Task: estimate the ML-DFT (r2SCAN) result for amorphous Ir58La42 oxide (remark: a learned potential made the glass).
Answer: static dielectric constant 18.5

Task: estimate the ML model of a learned potential result for Ge25As6Se69 glass (at.%).
Answer: ρ_mass 3.92 g/cm^3